ML-r2SCAN+rVV10 predicts that Ag(111) on NiSi(111) (MnP structure) (remark: this method failed a lab check) has a work of separation of 2.2 J/m².
ML-r2SCAN+rVV10 predicts that the Sn (100)/Mo-terminated SrMoO3 (001) interface (remark: this method failed a lab check) has a work of separation of 1.2 J/m².
ML-r2SCAN+rVV10 gives the Cu (001)/VSi2 (0001) interface (remark: this method failed a lab check) a work of separation of 3.3 J/m².
ML-r2SCAN+rVV10 predicts that the NiAl (110)/Ta3N5 (110) interface (remark: this method failed a lab check) has a work of separation of 1.5 J/m².